Approximate values: calculated results with some random noise added.

The approximate HSE functional places the segregation energy (from the interior of InP) for Sn substituting for Ga or In at the In0.5Ga0.5As/InP(001) interface (1.43×10¹⁴/cm²) at about -0.2 eV.
Approximate r2SCAN (VASP, relaxed) puts the segregation energy from the bulk for sample 9 of the contact of amorphous Ti0.50Si0.50 on silicon with Si replaced by As at plane 4, site 4 (4 Si neighbours) at about 0.03 eV.
Approximate r2SCAN+rVV10 with HSE06 band edges puts the valence offset (film less substrate) for orthorhombic CsS(101)/rhombohedral NaInSe2(10-11) at 1.4 eV.
Our approximate PBE0 estimate of the binding energy (positive if they attract) (v_Mg(-1) + H_i(+1) → v_Mg–H_i(0)) for a vacancy of Mg next to interstitial H in MgO (Fm-3m) is about 2.4 eV.
We consider the Al0.25Ga0.75As-on-GaAs(001) heterointerface, for which the approximate HSE valence band offset (Al0.25Ga0.75As less GaAs) is about -0.07 eV.
